ZrOs on β-Ga2O3(001) by ML-r2SCAN → interfacial energy -1.22 J/m²
Ca2SbN3 (C2/m), (10-1) surface by an ML model of the study of adsorption in HSE06 (starting from r²SCAN's structures) → H adsorption energy (HSE06) -0.80 eV
amorphous GaGeTe (atomic ratio Ga:Ge:Te = 10:15:75) by ML-r²SCAN+D3 (remark: a learned potential made the glass) → per-atom formation energy -0.01 eV/atom
aphthitalite (tripotassium sodium disulfate) by ML-r2SCAN → CBM effective mass 0.52 mₑ
Sr(111)–MgF2(101) (rutile structure) interface by ML-r²SCAN+rVV10 (remark: this method failed a lab check) → interfacial work of separation 0.67 J/m²
largely disordered Rh3Y gate electrode on a-HfO2 by ML-r2SCAN (remark: a learned potential made the glass) → unrelaxed work of separation 3.54 J/m²
TiN(100)/LuVO4(100) interface by ML-r²SCAN+rVV10 with HSE06 band edges (remark: this method failed a lab check) → electron injection barrier 0.31 eV
P4/mmm TiAl(101) on R-3m CdCl2(0001) by ML-r²SCAN+rVV10 (remark: this method failed a lab check) → interfacial work of separation 0.46 J/m²
LiNb3O8 (C2/c), Mg on Li's site, in the growth that favours it most by ML-r²SCAN with HSE06 band edges (remark: further charges may be stable) → formation energy with the Fermi level at midgap -1.42 eV
rhombohedral Sm2SnSb (R-3m) by ML-r2SCAN (remark: without LO-TO splitting) → maximum zone-center phonon frequency (no LO-TO splitting) 153 cm^-1
(10-12) trigonal K2NaCl3 surface (P-3m1) by ML-r2SCAN → E_vac − E_VBM 6.52 eV
tetragonal Na2Zn5SnO8 (I4/mmm) by ML-r2SCAN → predicted energy gap 1.34 eV